Please note that all values here are machine-learned estimates of the indicated method's results, not actual calculations or measurements. Some random noise has been added.

With exchange and correlation described by estimated HSE06, the sequential binding energy (energy with which the preformed neutral cluster holds one further neutral interstitial) for the defect in germanium (Ge) made by adding the B_i defect to the dopant-decorated vacancy GaV is 5.8 eV.
Within the estimated HSE06 approximation, the interstitial binding energy (relative to the existing neutral cluster and a distant neutral interstitial, positive if bound) for a cluster of one Te substituted next to a vacancy in diamond cubic Si (Fd-3m) after capturing one titanium atom in an interstitial position takes the value about 2.8 eV.
Within the estimated HSE06 approximation, the E_bind (neutral pair from neutral constituents, positive if bound) for the Ta_{i}-Ni_{Ge} complex in Ge takes the value 2.15 eV.
The value we adopt for the estimated HSE06 binding energy E<sub>b</sub> for neutral defects (energy released on pairing) of a magnesium substitutional complexed with a beryllium substitutional (Mg<sub>Ge</sub>–Be<sub>Ge</sub>) in Ge is about 0.68 eV.
The predicted binding energy (positive if they attract) (between neutral defects) for Ca on Ge's site next to In on Ge's site in diamond-cubic Ge (Fd-3m), using estimated HSE06, is 0.4 eV.
For a system consisting of hafnium substituting for germanium complexed with hydrogen substituting for silicon (HfGe–HSi) in zinc-blende SiGe (F-43m, No. 216, ordered alloy), the estimated HSE06 binding energy (positive if they attract) (between neutral defects) is 2.23 eV.
The estimated HSE06 result for the E_b (positive = bound) for neutral defects of an Au substitutional adjacent to a Fe substitutional (Au_{Ge}–Fe_{Ge}) in α-Ge is 0.56 eV.
For the complex formed when a single lithium interstitial joins the vacancy-centred N2V cluster in diamond cubic silicon (No. 227), the estimated HSE06 interstitial trapping energy (energy before capture minus energy after, neutral charge states throughout) is 2.0 eV.
Result for a nearest-neighbor Re$_{\mathrm{Ge}}$–C$_{\mathrm{i}}$ pair in germanium (Ge), estimated HSE06 level, pairing energy (neutral defects, isolated defects minus complex): 2.6 eV.
The table lists the estimated HSE06 binding energy (positive if they attract) (between neutral defects) for Hf_i–In_Si in zinc-blende SiGe (an ordered alloy) as about 1.3 eV.
